Cs2MnCO6 [Fm-3m] by ML-r2SCAN+U -> hole effective mass 6.0 m_e
ordered Li2Mg0.875Zn0.125SnSe4 [P-1] by ML-HSE06 -> high-frequency dielectric constant ε∞ 4.94
Ti3Mo2Pd [P4/mmm] by ML-r2SCAN -> plasma energy 4.77 eV
amorphous SiO2-Ta2O5 (molar ratio 67.5:32.5) by an ML model of a learned potential -> density 4.46 g/cc